Estimates, from a fitted model

For each compound: ML-estimated stiffness coefficient C44 [GPa]; ML-estimated ΔH_f [eV atom⁻¹]; ML-estimated characteristic Debye temperature [K]
Al0.8Ru0.2Ir6.12W0.88 = 226 -0.39 390
scandium(III) iodide = 7.1 -1.40 130
AlYFe = 49.6 -0.35 350
KCsCl2 = 5.3 -2.28 180
Li0.8Na0.2YF4 (#88) = 37.7 -4.03 420
Sc0.08Si0.92 = 56 -0.09 560
Cs2CaCe2Br10 = 6.8 -2.23 130
Ce3Pr2Al11 = 47.7 -0.53 340
DySI = 9.0 -2.05 170
CaNi = 25.8 -0.10 280
strontium orthogermanate (#148) = 38.8 -2.86 390
Pb0.78Bi0.22 = 12.1 -0.05 98
TaIn = 62 -0.01 250
Se2PtBr6 = 9.2 -0.30 120
K2HfIn2I12 = 5.5 -0.95 100
Nb0.2Mo0.8 = 96 -0.07 420
Os0.95Fe0.05S2 (#205) = 117 -0.51 440
InTlO2 = 26.0 -1.37 240
Mg1.84Zn0.16Ge = 44.1 -0.34 440
Zn3Fe2(GeO4)3 = 71 -1.88 550
F2 = 1.66 -0.22 160
F0.72Fe0.28 (#194) = 33.0 -2.49 360
Al2Mg3Ge3O12 = 86 -2.75 660
Al0.8Mn6.32Mo0.792V0.088 = 103 -0.11 430